Estimates, from a fitted model

# ML-estimated Debye temperature [K]; ML-estimated thermal conductivity [W/(m K)]; ML-estimated melting point [K]
ErCo2In9, 222 28.3 949
TcP3Rh, 527 13.4 1562
Rh0.85Ru0.15, 483 114 2058
Si0.28TePb0.72, 157 0.82 944
GdZrNi4, 332 15.1 1633
ZrO1.52Se0.48, 452 5.6 2257
SiBiSe, 162 2.27 876
Hf3Pd12Fe6P2, 277 10.6 1536
Ba3SiP3, 246 1.17 1523
Ho3As (holmium arsenide), 220 1.37 1864
Lu0.79Y0.21MnNi intermetallic, 276 11.2 1381
Zr2Sb2Se8SO2F12, 186 0.84 620
CaSi3 (I4/mmm), 514 18.7 1237
Eu6O16SeSr2Ti3, 422 2.69 1996
BaPd4Ge12 (barium palladium germanide) (No. 204), 239 9.6 1022
La2Ge2Cd, 272 4.46 1576
LaRh3C2 (lanthanum rhodium carbide), 384 9.9 1828
EuNaGaO3 (europium sodium gallium oxide), 356 3.13 1551
AgSn2As2 (silver tin arsenide), 203 12.6 762
BaHf2Al9 (P6/mmm), 383 19.7 1709
YMn2Ga4 intermetallic, 356 12.8 1270
Ti5Al4, 509 22.8 1670
Ta0.33Hf0.67, 151 16.1 2254
V0.9Nb0.1 intermetallic, 357 19.2 2037
LiS2 (lithium sulfide) (No. 31), 380 2.84 718
BaNi5As3 (barium nickel arsenide), 311 11.4 1401
Zr0.3C0.7N0.935, 386 10.3 1251
MgNi intermetallic, 396 119 1271
Hf11Mg2Ga10 (C2/m), 298 13.0 1766
BaCo2Ga9 intermetallic, 313 30.0 1040
Cr3CuP2Se2, 305 2.60 1285
TaZn2Ag3O6 (tantalum zinc silver oxide), 285 1.83 1433